Estimated by a model fitted to DFT

## P42/mnm IrO2(100)/F-43m AlP(110)
estimated r2SCAN+rVV10 results
remark: this method failed a lab check: work of separation
work of separation (WoS): 2.6 J m-2

## Im-3m Ta(100)/I4/mmm Ba2ZrS4(001)
estimated r2SCAN+rVV10 results
remark: this method failed a lab check: work of separation
work of separation (WoS): 1.5 J m-2

## Pm-3m Ni3Si(111)/Pm-3m HfIr3(111)
estimated r2SCAN+rVV10 results
work of separation (WoS): 4.6 J m-2

## R-3m RbTbSe2(0001)/P-3m1 Ho2O2Se(0001)
estimated r2SCAN+rVV10 results
work of separation (WoS): 0.2 J m-2

## Cu(001)/HfSi2(111) (C49 structure)
estimated r2SCAN+rVV10 results
remark: this method has passed no lab check, and failed one on pairs that react
interfacial cleavage energy: 3.1 J m-2

## Pnma IrSi(101)/Fm-3m PbS(100)
estimated r2SCAN+rVV10 results
remark: this method failed a lab check: work of separation
work of separation (WoS): 1.3 J m-2

## Pnma TiB(001)/R-3m CaCN2(11-20)
estimated r2SCAN+rVV10 results
remark: this method failed a lab check: work of separation
work of separation (WoS): 1.3 J m-2

## Au(001)/B-terminated YB2(0001) (aluminium diboride structure)
estimated r2SCAN+rVV10 results
remark: this method has passed no lab check, and failed one on pairs that react
interfacial cleavage energy: 3.3 J m-2

## Pbam Ru5Si3(010)/P63mc MoN(10-11)
estimated r2SCAN+rVV10 results
work of separation (WoS): 3.5 J m-2

## Cmcm BaZnOS(010)/P21/c Ba2Bi2O5(011)
estimated r2SCAN+rVV10 results
work of separation (WoS): 0.7 J m-2

## Ni(001) on BeAl2O4(100) (olivine structure)
estimated r2SCAN+rVV10 results
remark: this method failed a lab check: a work of adhesion's change between two substrates
interfacial cleavage energy: 1.9 J m-2

## Fm-3m TaC(100)/Pnma CsPbBr3(010)
estimated r2SCAN+rVV10 results
remark: this method failed a lab check: work of separation
work of separation (WoS): 0.7 J m-2